Estimated by a model fitted to DFT

Pm-3m Ni3Si(110) on Pnma Co2Si(100) | ML-predicted r2SCAN+rVV10 | work of separation W_sep: 5.44 J/m2
Pnnm OsSb2(110) on R-3m Ba2PCl(10-14) | ML-predicted r2SCAN+rVV10 | work of separation W_sep: 0.94 J/m2
Sr3SnO(100) grown on tetragonal HfO2(100) | ML-predicted r2SCAN+rVV10 (remark: this method failed a lab check: work of separation) | work of separation W_sep: 1.68 J/m2
LaS(100) grown on CsAu(100) | ML-predicted r2SCAN+rVV10 (remark: this method failed a lab check: work of separation) | work of separation W_sep: 0.65 J/m2
HoHg(100) grown on ScNi2(100) | ML-predicted r2SCAN+rVV10 | work of separation W_sep: 3.22 J/m2
Nb(110) on WO3(−101) (monoclinic tungsten trioxide structure) | ML-predicted r2SCAN+rVV10 (remark: this method failed a lab check: a work of adhesion's change between two substrates) | work of separation W_sep: 1.88 J/m2
TiAl3(101) grown on AgScSe2(10-12) | ML-predicted r2SCAN+rVV10 (remark: this method failed a lab check: work of separation) | work of separation W_sep: 1.74 J/m2
Pnma Nb2C(100) on Fm-3m Ag(110) | ML-predicted r2SCAN+rVV10 | work of separation W_sep: 2.69 J/m2
SrAu2O4(100) grown on CuInO2(01-12) | ML-predicted r2SCAN+rVV10 | work of separation W_sep: 1.68 J/m2
ZrMo2(111) grown on TiAl3(001) | ML-predicted r2SCAN+rVV10 | work of separation W_sep: 4.58 J/m2
Ag(100) grown on Fe3O4(100) | ML-predicted r2SCAN+rVV10 | work of separation W_sep: 1.32 J/m2
NdZn(100) grown on PtAs2(100) | ML-predicted r2SCAN+rVV10 (remark: this method failed a lab check: work of separation) | work of separation W_sep: 2.93 J/m2
Bi(0001)/4H-type SiC(10−10) stack | ML-predicted r2SCAN+rVV10 (remark: this method failed its lab check) | work of separation W_sep: 1.2 J/m2
P-6m2 NbN(10-11) on I41md TaP(001) | ML-predicted r2SCAN+rVV10 | work of separation W_sep: 4.01 J/m2
FeCo(110) grown on BaMoO4(001) | ML-predicted r2SCAN+rVV10 (remark: this method failed a lab check: work of separation) | work of separation W_sep: 1.2 J/m2
Ni3Sn4(001) grown on PtGeSe(010) | ML-predicted r2SCAN+rVV10 (remark: this method failed a lab check: work of separation) | work of separation W_sep: 1.35 J/m2
Ru(10-11) grown on YPtSb(110) | ML-predicted r2SCAN+rVV10 (remark: this method failed a lab check: work of separation) | work of separation W_sep: 3.05 J/m2
I41/amd TaBO4(110) on C2/m Al2O3(100) | ML-predicted r2SCAN+rVV10 | work of separation W_sep: 0.9 J/m2
Zr5Te4(100) grown on CaF2(110) | ML-predicted r2SCAN+rVV10 (remark: this method failed a lab check: work of separation) | work of separation W_sep: 0.56 J/m2
Immm Ti3B4(001) on Im-3m Mo(100) | ML-predicted r2SCAN+rVV10 | work of separation W_sep: 6.61 J/m2
SiTe2(01-11) grown on HfS2(0001) | ML-predicted r2SCAN+rVV10 (remark: this method failed a lab check: work of separation) | work of separation W_sep: 0.2 J/m2
Cu3Au(110) grown on Sb2S3(101) | ML-predicted r2SCAN+rVV10 (remark: this method failed a lab check: work of separation) | work of separation W_sep: 1.37 J/m2
Sr(0001) grown on Ni2Ge(101) | ML-predicted r2SCAN+rVV10 | work of separation W_sep: 2.14 J/m2
Ce(001) on ZnTiO3(0001) (ilmenite structure) | ML-predicted r2SCAN+rVV10 (remark: this method failed a lab check: a work of adhesion's change between two substrates) | work of separation W_sep: 2.39 J/m2
AlGaN2(100) [wurtzite (11-20)] grown on LuPO4(110) | ML-predicted r2SCAN+rVV10 | work of separation W_sep: 1.18 J/m2
Zr3GeO8(101) grown on Ta2O5(100) | ML-predicted r2SCAN+rVV10 | work of separation W_sep: 1.72 J/m2
P63/mmc AgCoO2(0001) on Fm-3m CaO(100) | ML-predicted r2SCAN+rVV10 | work of separation W_sep: 1.24 J/m2
Al(111) grown on BiGaO3(010) | ML-predicted r2SCAN+rVV10 (remark: this method failed a lab check: work of separation) | work of separation W_sep: 0.41 J/m2
PtCoO2(01-12) grown on Sr2ZnN2(110) | ML-predicted r2SCAN+rVV10 (remark: this method failed a lab check: work of separation) | work of separation W_sep: 1.52 J/m2
ThSe(100) grown on FeNi3(111) | ML-predicted r2SCAN+rVV10 | work of separation W_sep: 2.84 J/m2
Be(0001) grown on PtS(110) | ML-predicted r2SCAN+rVV10 (remark: this method failed a lab check: work of separation) | work of separation W_sep: 2.15 J/m2
Rh(001) on N-ended MoN(11−20) (δ-MoN structure) | ML-predicted r2SCAN+rVV10 (remark: this method has passed no lab check, and failed one on pairs that react) | work of separation W_sep: 2.82 J/m2